Surrogate-model predictions

1. monoclinic hafnium oxide, complex formed by a Li atom occupying a Hf lattice site and an Y atom occupying a Hf lattice site (LiHf–YHf): ML-predicted HSE06 (remark: shallow levels aren't counted) transition level ε(1−/2−) measured from the VBM 1.4 eV
2. monoclinic ZrO2 [P21/c], Cd on Zr's site next to Se on O's site: ML-HSE06 pair binding energy (positive = bound) for neutral defects 2.88 eV
3. InGaZnO4 [P2/m], Li on Zn's site next to S on O's site, an ordered alloy: ML-estimated HSE06 (remark: shallow levels aren't counted) transition level ε(3+/1+) measured from the VBM 1.16 eV
4. ordered Hf0.5Zr0.5O2 [Pc], complex formed by a Br atom occupying an O lattice site and a Mg atom occupying a Zr lattice site (BrO–MgZr), an ordered alloy: surrogate HSE06 pair binding energy (positive = bound) for neutral defects 5.38 eV
5. 2H-WSe2 [P63/mmc], vacancy of Se next to interstitial Be: ML-estimated HSE06 pair binding energy (positive = bound) for (V_Se–Be_i)^{2+} formed from V_Se^{0} + Be_i^{2+} 0.88 eV
6. zinc-blende gallium phosphide [F-43m], complex formed by the Cl interstitial and the H interstitial (Cl_i–H_i): surrogate HSE06 pair binding energy (positive = bound) for Fermi level at the conduction band minimum 0.06 eV
7. 4H-silicon carbide [P63mc], complex formed by a La atom occupying a Si lattice site and a missing C atom (LaSi–VC): ML-predicted HSE06 pair binding energy (positive = bound) for (La_Si–V_C)^{2+} formed from La_Si^{0} + V_C^{2+} 3.27 eV
8. rhombohedral LaAlO3 [R-3c], S on O's site next to Sr on La's site: estimated HSE06 pair binding energy (positive = bound) for Fermi level at the valence band maximum 0.77 eV
9. zincite (zinc oxide), complex formed by a Na atom occupying a Zn lattice site and the Mn interstitial (Na_Zn–Mn_i): estimated HSE06 (remark: shallow levels aren't counted) transition level ε(2+/1+) measured from the VBM 1.21 eV
10. beta-gallium oxide [C2/m], complex formed by a missing O atom and the Li interstitial (V_O–Li_i): ML-HSE06 (remark: shallow levels aren't counted) transition level ε(3+/1+) measured from the VBM 2.39 eV
11. wurtzite aluminum nitride [P63mc], complex formed by the Cl interstitial and the vanadium interstitial: surrogate HSE06 (remark: shallow levels aren't counted) transition level ε(4+/3+) measured from the VBM 0.86 eV
12. h-boron nitride, Zn dopant on a B site paired with a Si dopant on a B site: ML-estimated HSE06 pair binding energy (positive = bound) for (Si_B–Zn_B)^{2-} formed from Si_B^{1-} + Zn_B^{1-} 0.24 eV